# Learned estimates of DFT results for possibly hypothetical materials

NbCuZnGa (Pmmm) | ML-DFT (r2SCAN) | reflectance (650 nm) 40.3 %
HfTi$_{2}$Ni$_{9}$ (P$\bar{1}$) | ML-DFT (r2SCAN) | reflectance (650 nm) 60.9 %